Surrogate-model predictions

{"compound": "ZrO2", "space_group": "P42/nmc", "system": "Sb interstitial with charge +1, tetragonal", "method": "ML-r2SCAN", "migration energy [eV]": 1.27}
{"compound": "theta-Al2O3", "system": "nearest-neighbor pair of interstitial Mn and Se on the O site", "method": "ML-estimated HSE06", "remark": "shallow levels aren't counted", "+4/+3 charge-state transition energy above the VBM [eV]": 0.01}
{"compound": "HfO2", "space_group": "Pca21", "system": "Fe migration by the interstitial mechanism, polar orthorhombic, charge +3", "method": "ML-HSE06", "rate-limiting migration barrier [eV]": 3.06}
{"compound": "tetragonal GeO2", "system": "Ga on Ge's site next to Mn on Ge's site", "method": "estimated HSE06", "remark": "shallow levels aren't counted", "transition level above valence band (+1/0) [eV]": 0.76}
{"compound": "InGaZnO4", "space_group": "P2/m", "system": "nearest-neighbour configuration of the Ga vacancy and Ga on the Zn sublattice, an ordered alloy", "method": "ML-predicted HSE06", "stabilization energy of the pair in Ga_Zn(+1) + v_Ga(0) + h⁺ → Ga_Zn–v_Ga(+2) [eV]": 0.43}
{"compound": "wurtzite AlN", "system": "In on Al's site next to interstitial Al", "method": "estimated HSE06", "pair binding energy at total charge +2 [eV]": 0.17}
{"compound": "ZnS", "space_group": "F-43m", "system": "As interstitial, q = +1, zinc-blende", "method": "surrogate r2SCAN", "migration barrier [eV]": 0.77}
{"compound": "MoS2", "space_group": "P63/mmc", "system": "W interstitial in charge state 0, bulk 2H", "method": "ML-predicted r2SCAN", "diffusion barrier [eV]": 1.47}
{"compound": "zinc-blende GaAs", "system": "complex of Re at a site normally held by Ga and interstitial Cu at nearest-neighbour separation", "method": "ML-predicted HSE06", "charge-neutral pair binding energy [eV]": 0.81}
{"compound": "Si", "system": "-2 state of Si-site Ga with an adjacent Si vacancy, diamond-cubic", "method": "ML-estimated r2SCAN", "migration enthalpy [eV]": 1.29}
{"compound": "4H-SiC", "system": "Cr atom at an interstitial site beside an As atom occupying a Si site", "method": "ML-predicted HSE06", "complex binding energy for total charge +1 [eV]": 0.23}
{"compound": "SnO2", "system": "diffusing Br interstitials in the +1 charge state, rutile", "method": "ML-predicted r2SCAN", "rate-limiting migration barrier [eV]": 0.51}
{"compound": "wurtzite ZnO", "system": "nearest-neighbor pair of substitutional germanium on the zinc sublattice and silver replacing a zinc atom", "method": "estimated HSE06", "remark": "shallow levels aren't counted", "thermodynamic +2/+1 level above the valence band [eV]": 0.35}
{"compound": "wurtzite GaN", "space_group": "P63mc", "system": "H_i interstitial next to an O interstitial", "method": "ML-estimated HSE06", "remark": "shallow levels aren't counted", "thermodynamic charge transition level (+1/-1) from the valence band [eV]": 2.03}
{"compound": "rhombohedral LaAlO3", "space_group": "R-3c", "system": "nearest-neighbor pair of In replacing an Al atom and Hf in place of one La atom", "method": "estimated HSE06", "remark": "shallow levels aren't counted", "transition level for +1/0 relative to the VBM [eV]": 4.82}
{"compound": "Ga2O3", "system": "substitutional Si on the O sublattice diffusing with a O vacancy [-2], β-phase", "method": "ML-estimated r2SCAN", "energy barrier for diffusion (excluding formation) [eV]": 3.88}
{"compound": "cuprite Cu2O", "system": "N-on-O substitution as a nearest neighbour of substitutional W on the Cu site", "method": "ML-HSE06", "binding energy (Fermi level at the valence band's top) [eV]": 0.45}
{"compound": "zinc-blende InP", "space_group": "F-43m", "system": "Sc on In's site next to interstitial N", "method": "ML-HSE06", "remark": "shallow levels aren't counted", "transition level above valence band (0/-1) [eV]": 0.89}
{"compound": "tetragonal SrTiO3", "system": "Mn in place of one Sr atom paired with interstitial N", "method": "ML-HSE06", "remark": "shallow levels aren't counted", "transition level for +1/0 relative to the VBM [eV]": 1.85}
{"compound": "α-quartz SiO2", "system": "N on O's site next to Sr on Si's site", "method": "ML-HSE06", "pair binding energy for a Fermi level at mid-gap [eV]": 1.07}
{"compound": "SiGe, ordered as zinc blende (the real alloy is random)", "system": "interstitial Co atoms in the 0 charge state", "method": "surrogate HSE06", "long-range migration barrier [eV]": 0.41}
{"compound": "hexagonal La2O3", "system": "complex of Ba in place of one La atom and interstitial C", "method": "ML-predicted HSE06", "binding energy (positive if they attract) (Ba_La(-1) + C_i(+2) → Ba_La–C_i(+1)) [eV]": 0.63}
{"compound": "β-Si3N4", "system": "C_N-Fe_i pair", "method": "ML-HSE06", "binding energy (positive if they attract) (between neutral defects) [eV]": 2.49}